Every entry in this file is a machine-learned estimate of what the listed functional would return, not a calculated or measured result. Some random noise has been added.

Turning to scandium at an interstitial site next to manganese at an interstitial site in cuprite (Cu2O), the surrogate HSE06 hybrid DFT binding energy (positive if they attract) (between neutral defects) amounts to about 2.6 eV.
The surrogate HSE06 hybrid DFT functional places the binding energy (positive if they attract) (between neutral defects) for fluorine incorporated on the oxygen sublattice next to an interstitial fluorine atom (F_O–F_i) in ZrSiO4 (I41/amd) at 4.98 eV.
The predicted binding energy (positive if they attract) (between neutral defects) for hydrogen substituting for arsenic adjacent to the nitrogen interstitial (H_As–N_i) in zinc-blende aluminum arsenide, using surrogate HSE06 hybrid DFT, is 3.56 eV.
The surrogate HSE06 hybrid DFT result for the binding energy of the complex for neutral pair from neutral constituents (positive = bound) of an O–Ta defect pair (O_{Te}–Ta_{i}) in zinc telluride (ZnTe) is 1.9 eV.
Density functional theory with surrogate HSE06 hybrid DFT puts the pairing energy (positive if bound) for neutral pair from neutral constituents for a vacancy of In next to As on Zn's site in InGaZnO4 (P2/m, an ordered alloy) at about 4.81 eV.
The surrogate HSE06 hybrid DFT value of the binding energy (positive if they attract) (between neutral defects) for a Li dopant on a Hf site adjacent to a Li dopant on a Hf site in o-HfO2 (Pca2_1) is about 0.5 eV.
In the surrogate HSE06 hybrid DFT description of the (F_O + Mo_Be) complex in wurtzite beryllia, the E_b (neutral defects, isolated defects minus complex) is 1.0 eV.
Method: surrogate HSE06 hybrid DFT; property: pair binding energy for neutral pair from neutral constituents (positive = bound); structure: the Co-Pd pair (Co_i–Pd_i) in cuprite (cuprous oxide); value: 1.9 eV.
